Surrogate-model predictions

* wurtzite GaN, Hf atom occupying a Ga site next to a Sc atom occupying a Ga site: ML-estimated HSE06 binding energy (positive if they attract) (Hf_Ga(+1) + Sc_Ga(0) → Hf_Ga–Sc_Ga(+1)) 0.1 eV
* diamond, W in interstitial configuration [+2]: ML-predicted r2SCAN activation energy for migration 3.17 eV
* SiGe, +1 state of Nb in interstitial configuration, ordered zinc-blende: estimated r2SCAN rate-limiting migration barrier 1.7 eV
* Si-I, S on the Si sublattice as a nearest neighbour of an extra Cr atom between lattice sites: ML-HSE06 energy lowering upon pairing, S_Si(0) + Cr_i(0) → S_Si–Cr_i(0) 1.4 eV
* polar orthorhombic HfO2, Y on the Hf site beside a Nb_Hf substitution: ML-estimated HSE06 charge-neutral pair binding energy 3.51 eV
* Hf0.5Zr0.5O2 in hafnia's polar orthorhombic form, with Hf and Zr in alternate (001) planes, empty Zr lattice site immediately neighbouring La on the Zr sublattice: ML-predicted HSE06 (remark: shallow levels aren't counted) energy of the -1/-2 transition above the valence band top 1.84 eV
* crystalline InGaZnO4, with Ga and Zn ordered in rows, nearest-neighbour pair of P on the Zn sublattice and Sc on the Zn sublattice: estimated HSE06 (remark: shallow levels aren't counted) transition level above valence band (+4/+2) 2 eV
* w-AlN, substitutional Sn on the Al site immediately neighbouring a single As atom replacing N: estimated HSE06 (remark: shallow levels aren't counted) +4/+3 level, VBM-referenced 0.04 eV
* SiC [F-43m], interstitial Fe diffusion, 3C, charge +3: estimated HSE06 migration enthalpy 3.1 eV
* rutile SnO2 [P42/mnm], Mg on Sn's site next to interstitial C: estimated HSE06 (remark: shallow levels aren't counted) +2/0 level relative to the VBM 2.72 eV
* diamond-cubic Ge [Fd-3m], Al_Ge-In_Ge complex: estimated HSE06 pair binding energy for a Fermi level at the conduction band's bottom -0.64 eV
* zinc-blende GaSb, Si on Sb's site next to Sr on Ga's site: ML-HSE06 (remark: shallow levels aren't counted) thermodynamic -1/-2 level above the valence band 0.27 eV
* cubic In2O3, Ba substituting for In paired with a Ti_In substitution: ML-estimated HSE06 complex binding energy, Ba_In(0) + Ti_In(+1) → Ba_In–Ti_In(+1) 0.48 eV
* β-Ga2O3, Li substituting for Ga next to the B-on-Ga substitution: ML-predicted HSE06 (remark: shallow levels aren't counted) energy of the +1/0 transition below the conduction band bottom 3.08 eV
* Al2O3, Sn atom at an interstitial site in charge state +2, θ-phase: ML-predicted r2SCAN activation energy for migration 1.12 eV
* α-quartz SiO2, complex of a Mg_Si substitution and substitutional Y on the Si sublattice: surrogate HSE06 defect-pair binding energy for Mg_Si(-2) + Y_Si(-1) → Mg_Si–Y_Si(-3) -1.79 eV
* monoclinic ZrO2 [P21/c], F on O's site next to Sb on Zr's site: ML-HSE06 (remark: shallow levels aren't counted) +2/0 charge-state transition energy above the VBM 3.23 eV
* MgO [Fm-3m], 1NN complex of a single C atom replacing O with the N-on-O substitution: ML-predicted HSE06 (remark: shallow levels aren't counted) thermodynamic +5/+3 level above the valence band 1.01 eV
* Si2N2O [Cmc21], Cu interstitial in charge state -1, orthorhombic: surrogate r2SCAN rate-limiting migration barrier 0.52 eV
* beta-Si3N4 [P63/m], complex of an extra, interstitial Cr atom and a Cr interstitial: surrogate HSE06 (remark: shallow levels aren't counted) thermodynamic charge transition level (-1/-2) from the valence band 5.57 eV
* TiO2, +3 state of Fe on interstitial sites, rutile: surrogate HSE06 long-range migration barrier 1.28 eV
* zinc-blende GaP [F-43m], single Ni interstitial in the first coordination shell of substitutional F on the P site: surrogate HSE06 binding energy with the Fermi level at the conduction band's bottom 0.97 eV
* wurtzite ZnO, Ni_i defect next to Si substituting for Zn: ML-HSE06 binding energy (positive if they attract) (Fermi level at the valence band's top) -2.15 eV
* Cu2O, mobile interstitial Al with charge +3, cuprite: ML-predicted HSE06 energy barrier for diffusion (excluding formation) 0.77 eV